Formula; Symmetry; System; Theory; Remark; Result
V36Ga3Cu7SiSn9; P-4m2; -; ML-r2SCAN meta-GGA; -; predicted band-gap energy 0.00 eV
Ba16CuSb28Pt7Au22; P2/m; -; ML-r2SCAN+rVV10; -; bulk modulus 73 GPa
Y2SrSi2O7F2; P-1; -; ML-r2SCAN meta-GGA; -; ε_∞ 2.97
GaLa3O6; Cmc21; Ni incorporated on the Ga sublattice (Ni_Ga); ML-DD-RSH-CAM; further charges may be stable; ε(0/+1) − E_v 1.24 eV
Al0.9375Ga0.0625As/GaP on Si(001); -; -; ML-HSE06+SOC; this method failed a lab check; valence band step from GaP to Al0.9375Ga0.0625As 0.09 eV
Ru(10-11)/single-layer α-In2Se3 (octahedral In down); -; -; ML-r2SCAN+rVV10 with HSE06 band edges; this method failed a lab check; Schottky barrier Φ_n -0.09 eV
Ga3HfSe4; R3; -; ML-r2SCAN meta-GGA; -; bulk modulus 18.8 GPa
CrFe on HfO2; -; -; ML-r2SCAN meta-GGA; "a learned potential made the glass; this method failed a lab check"; effective work function (EWF) 4.03 eV
film of trigonal GeO2(10-10) on rhombohedral Bi2Te2Se(0001); -; -; ML-r2SCAN+rVV10 with HSE06 band edges; -; valence band step from Bi2Te2Se to GeO2 -3.20 eV
MoO(P2O7); C2/m; -; ML-r2SCAN and r2SCAN+rVV10; -; static dielectric constant κ 10.6
Al2Ge2S7; Pmn21; -; ML-r2SCAN meta-GGA; -; static dielectric constant κ 7.3
La3Pt on SiO2; -; -; ML-r2SCAN meta-GGA; "a learned potential made the glass; this method failed a lab check"; effective work function (EWF) 3.08 eV